Rough figures, taken from calculations and perturbed at random.

For Mo alloyed with Na (T = 550 K), the minimum segregation energy expected from approximate r2SCAN is about -1.3 eV.
This section concerns the MoSSe/W₀.₅Mo₀.₅S₂ vdW heterojunction (remark: this method failed a lab check: barrier for holes), whose valence band offset (bottom layer relative to the top layer) in approximate r2SCAN+rVV10 with HSE06 band edges is about -0.5 eV.
If approximate HSE06 is used for the vacancy–Al complex (v_Zn–Al_Ga) in indium gallium zinc oxide (InGaZnO₄) (P2/m, chemically ordered alloy) (remark: the host may rearrange around Al_Ga–v_Zn(0); Al_Ga–v_Zn can rearrange into a lower defect), the resulting metastable (0/-1) thermodynamic transition level below the conduction band edge is about 1.56 eV.
Checked the approximate r2SCAN upper bound to the energy barrier for migration in three dimensions for Al migration by the interstitial mechanism in Si2N2O (Cmc21, orthorhombic, charge +1) and got about 3.0 eV.
With the approximate r2SCAN with HSE06 band edges functional, the electron injection barrier for Ca₂N on a Si (111) substrate (remark: this method failed its lab check) works out to about 0.6 eV.
